Estimates from a network trained on simulations for materials that may not exist (not first-principles results):

formula	symmetry	method	remark	result
As4Te4ICl3	No. 160	ML-r2SCAN+rVV10	-	Young's modulus of elasticity 37 GPa
ZrRhZn5	No. 123	ML-r2SCAN	-	solar energy absorption of an opaque layer 43 %
Sr8SbSe24	No. 9	ML-r2SCAN+rVV10	-	hole effective mass along the c axis 2.5 m_0
Cs3Pt	No. 216	ML-r2SCAN	-	longitudinal elastic wave velocity (vl) 2.1 km s⁻¹
BaCa2TiRh	No. 123	ML-r2SCAN	-	visible transmittance T_vis at a film thickness of 10 nm 33 %
SrZnSbAs	No. 139	ML-r2SCAN+rVV10	-	N(EF) including spin-orbit coupling 0.14 per eV per atom
ZrAg3Au	No. 38	ML-r2SCAN	-	stiffness coefficient c66 47 GPa
Ca3Ga3Si2	No. 146	ML-r2SCAN	-	reflectance R(λ_dip) 46 %
non-crystalline SiBaON (30.2 at.% Si, 7.1 at.% Ba, 53.3 at.% O and 9.4 at.% N)	-	ML-r2SCAN with HSE06's shift	a learned potential made the glass; this method failed a lab check	n(633 nm) 1.62
Ag3BiF6	C2/m	ML-r2SCAN	-	Debye temperature (ΘD) 145 K
Y3Pu2Sc3Tl6S16	No. 136	ML-r2SCAN+rVV10	-	estimated minimum direct energy gap 0.5 eV
AgCoF3	No. 12	ML-HSE06	-	birefringence Δn 0.03
YZrO3	No. 148	ML-r2SCAN+U and HSE06	-	electronic dipole polarizability 10 Å³ per formula unit
Ni5Al	No. 189	ML-r2SCAN	-	cohesion energy 4.7 eV per atom
Y3SbAs2	No. 71	ML-r2SCAN+rVV10	-	N(EF) including spin-orbit coupling 0.10 per eV per atom
Mg2CuO2B	No. 166	ML-r2SCAN	-	phonon free energy Fph(1000 K) -184 meV per atom